Crystal; Functional; Remark; ρ [g cm⁻³]
a-Te0.61Ge0.39O2; ML-r2SCAN+rVV10; a learned potential made the glass; 5.09
amorphous In61Ga34Zn5 oxide; ML-r2SCAN+rVV10; a learned potential made the glass; 6.34
amorphous Hf69Mg23Zr8 oxide; ML-r2SCAN+rVV10; a learned potential made the glass; 8.16
a-HfO2-TiO2-Y2O3 (18.6 mol% TiO2 and 9.3 mol% Y2O3, balance HfO2); ML-r2SCAN+rVV10; a learned potential made the glass; 7.95
B14Fe42W40Zr4 amorphous alloy; ML-r2SCAN; a learned potential made the glass; 13.01
a-B2O3-SiO2 (40.8 mol% B2O3, balance SiO2); ML-r2SCAN+rVV10; a learned potential made the glass; 2.05
a-In2O3-MgO-Al2O3 (30.5 mol% MgO and 8.5 mol% Al2O3, balance In2O3); ML-r2SCAN+rVV10; a learned potential made the glass; 6.05
a-Si0.69Ge0.31O2; ML-r2SCAN+rVV10; a learned potential made the glass; 2.67
amorphous Zn68Ge20Sn12 oxide; ML-r2SCAN+rVV10; a learned potential made the glass; 5.49
amorphous Sn78Ga15Zn7 oxide; ML-r2SCAN+rVV10; a learned potential made the glass; 6.40
amorphous Si30B28La23Al19 oxide; ML-r2SCAN+rVV10; a learned potential made the glass; 3.55
a-B44Te56; ML-r2SCAN+rVV10; a learned potential made the glass; 4.86
amorphous Sb90Al10 oxynitride with 42% N; ML-r2SCAN+rVV10; a learned potential made the glass; 5.63
a-Al0.59Ba0.19Sr0.15Ca0.07OxNy (N/(N+O) = 0.38); ML-r2SCAN+rVV10; a learned potential made the glass; 3.95
a-BaO-Ta2O5-SiO2 (32.7 mol% SiO2 and 17 mol% Ta2O5, balance BaO); ML-r2SCAN+rVV10; a learned potential made the glass; 5.51
amorphous Zr67La13Nb11Ta9 oxide; ML-r2SCAN+rVV10; a learned potential made the glass; 5.82
Al78Sb22 amorphous alloy; ML-r2SCAN+rVV10; a learned potential made the glass; 4.16
a-ZrO2-SiO2-Ta2O5-HfO2 (28.2 mol% SiO2, 14.7 mol% HfO2 and 13 mol% Ta2O5, balance ZrO2); ML-r2SCAN+rVV10; a learned potential made the glass; 5.72
a-Ag4Se26Ta70; ML-r2SCAN+rVV10; a learned potential made the glass; 13.17
a-In21Te79; ML-r2SCAN+rVV10; a learned potential made the glass; 5.77
a-ZnO-SiO2-WO3 (36 mol% SiO2 and 16 mol% WO3, balance ZnO); ML-r2SCAN+rVV10; a learned potential made the glass; 4.51
amorphous Ta95Te5 oxide; ML-r2SCAN+rVV10; a learned potential made the glass; 7.39
amorphous Y39B33Si18Al10 oxide; ML-r2SCAN+rVV10; a learned potential made the glass; 3.69
a-Mg0.91Al0.09O1.045; ML-r2SCAN+rVV10; a learned potential made the glass; 2.94
a-Si0.66Al0.29B0.05OxNy (N/(N+O) = 0.5); ML-r2SCAN+rVV10; a learned potential made the glass; 2.84
amorphous Ta55Sr45 oxide; ML-r2SCAN+rVV10; a learned potential made the glass; 6.51
a-Si0.97B0.03OxNy (N/(N+O) = 0.54); ML-r2SCAN+rVV10; a learned potential made the glass; 2.73
a-In2O3-ZnO-WO3 (26.7 mol% ZnO and 25.2 mol% WO3, balance In2O3); ML-r2SCAN+rVV10; a learned potential made the glass; 6.83
a-Si0.58Ca0.28Al0.14OxNy (N/(N+O) = 0.24); ML-r2SCAN+rVV10; a learned potential made the glass; 2.79
a-As44Ga18Sb38; ML-r2SCAN+rVV10; a learned potential made the glass; 5.58
a-Ge4Se28Te68; ML-r2SCAN+rVV10; a learned potential made the glass; 5.36
a-Ti0.77Al0.23O1.885; ML-r2SCAN+rVV10; a learned potential made the glass; 3.78